Surrogate-model predictions

ML-predicted r2SCAN+rVV10 run on Ti2Se (010)/ThIr5 (10-10) finished: work of separation = 4.3 J/m²
ML-predicted r2SCAN+rVV10 run on P-421m BaS3(001) on Fm-3m GeTe(100) finished: work of separation = 0.3 J/m²
ML-predicted r2SCAN+rVV10 run on InS (101)/K3Sb (0001) finished: work of separation = 0.9 J/m²
ML-predicted r2SCAN+rVV10 run on TaS3 (10-1)/CsGeI3 (11-20) (remark: this method failed a lab check: work of separation) finished: work of separation = 0.2 J/m²